Learned estimates of DFT results for known or invented materials.

ML-r2SCAN+rVV10 and r2SCAN run on InGa4Sb5 [P3] finished: magnitude of the hydrostatic piezoelectric coefficient dh = 0.36 pC/N